# ML estimates for known or invented materials

With ML-r²SCAN+rVV10, we obtain for a (0001) slab of Rb2Sr3I8 (space group R-3m, #166) an E_vac − E_VBM of 5.7 eV.

Calculations on a (103) slab of anti-K2NiF4-type K4OBr2 with ML-r2SCAN yield an E_vac − E_VBM of 2.2 eV.

With ML-r²SCAN+rVV10, we obtain for a (100) slab of ZnGa2Se4 (space group I-4, #82) an E_vac − E_VBM of 6.0 eV.

Calculations on the (100) surface of CdSc2O4 (space group I-4) with ML-r2SCAN yield an E_vac − E_VBM of 6.0 eV.

Calculations on a (100) slab of SeO2 (space group Aea2, #41) with ML-r2SCAN yield an E_vac − E_VBM of 7.7 eV.

Calculations on the (101) surface of KInAs4 (space group Pnma) with ML-r²SCAN+rVV10 yield an E_vac − E_VBM of 3.6 eV.

Calculations on a (01-12) slab of NiSn(GaO3)2 (space group R-3, #148) with ML-r²SCAN+U yield an E_vac − E_VBM of 6.6 eV.

With ML-r2SCAN, we obtain for the (120) surface of Cd3MgO4 (space group Pmn21) an E_vac − E_VBM of 5.7 eV.